- a-Ge0.9Mg0.1O1.9/1L molybdenum disulfide gate stack: ML-r²SCAN with hybrid band edges (remark: a learned potential made the glass; this method failed a lab check) electron barrier height 0.69 eV
- a-Er0.7La0.3O1.5/4H-SiC gate stack: ML-r²SCAN with hybrid band edges (remark: a learned potential made the glass; this method failed a lab check; 4f levels left out) electron barrier height -0.05 eV
- a-Hf0.5Ga0.5S1.5N0.17/germanium gate stack: ML-r²SCAN with hybrid band edges (remark: a learned potential made the glass; this method failed a lab check) electron barrier height 1.65 eV
- amorphous Ho0.7Sc0.3O1.5 on 4H-SiC: ML-r²SCAN with hybrid band edges (remark: a learned potential made the glass; this method failed a lab check; 4f levels left out) electron barrier height 0.08 eV
- a-La0.9Y0.1O1.5/gallium nitride gate stack: ML-r²SCAN with hybrid band edges (remark: a learned potential made the glass; this method failed a lab check) electron barrier height 1.67 eV
- amorphous Nb0.6Ta0.4O2.5 on GaN: ML-r²SCAN with hybrid band edges (remark: a learned potential made the glass; this method failed a lab check) electron barrier height 0.85 eV
- a-Nb0.7Ho0.3O2.2/gallium nitride gate stack: ML-r²SCAN with hybrid band edges (remark: a learned potential made the glass; this method failed a lab check; 4f levels left out) electron barrier height 0.98 eV
- a-Ca0.9Rh0.1O1.05/gallium nitride gate stack: ML-r²SCAN with hybrid band edges (remark: a learned potential made the glass; this method failed a lab check) electron barrier height 0.92 eV
- a-Tb2Si2O7/Ge7Sn gate stack: ML-r²SCAN with hybrid band edges (remark: a learned potential made the glass; this method failed a lab check; 4f levels left out) electron barrier height 3.76 eV
- amorphous ZnCl2 on 4H-SiC: ML-r²SCAN with hybrid band edges, after melting in r²SCAN (remark: this method failed a lab check) electron barrier height 0.81 eV
- amorphous Ca0.7Si0.3O1.3 on Ga2AsSb: ML-r²SCAN with hybrid band edges (remark: a learned potential made the glass; this method failed a lab check) electron barrier height 2.67 eV
- a-Zn0.6Hf0.4O1.4/gallium nitride gate stack: ML-r²SCAN with hybrid band edges (remark: a learned potential made the glass; this method failed a lab check) electron barrier height 0.65 eV
- a-Ca0.9Hf0.1O1.1/gallium nitride gate stack: ML-r²SCAN with hybrid band edges (remark: a learned potential made the glass; this method failed a lab check) electron barrier height 1.15 eV
- a-Zr0.6Sc0.4O1.8/1L tungsten diselenide gate stack: ML-r²SCAN with hybrid band edges (remark: a learned potential made the glass; this method failed a lab check) electron barrier height 1.45 eV
- a-Tb2Si2O7/gallium nitride gate stack: ML-r²SCAN with hybrid band edges (remark: a learned potential made the glass; this method failed a lab check; 4f levels left out) electron barrier height 2.77 eV
- a-La0.7P0.3O1.5/silicon gate stack: ML-r²SCAN with hybrid band edges (remark: a learned potential made the glass; this method failed a lab check) electron barrier height 2.55 eV